Output of a DFT surrogate for materials that may not exist:

Formula & Symmetry & Theory & Remark & Result \\
\hline
(1 1 0)-oriented Sc₂Pt₅FeB₂ surface & P4/mbm, No. 127 & ML-r2SCAN & - & surface energy 1.8 J/m² \\
amorphous Si₀.₆₄Ge₀.₂₃P₀.₁₃O₂.₀₆₅ & - & ML-r²SCAN with HSE06's shift & a learned potential made the glass; this method failed a lab check & estimated E_Tauc 6.0 eV \\